# Predictions of a model fitted to DFT (not calculations)

1. HfO2(001) (tetragonal zirconia structure)/Zn(0001) interface: ML-r²SCAN+rVV10 (remark: this method failed a lab check) reversible work per unit area to separate the interface into two free surfaces 0.5 J m-2
2. Be(0001) on SrO-ended SrTiO3(001) (cubic perovskite structure): ML-r²SCAN+rVV10 (remark: this method failed a lab check) reversible work per unit area to separate the interface into two free surfaces 0.8 J m-2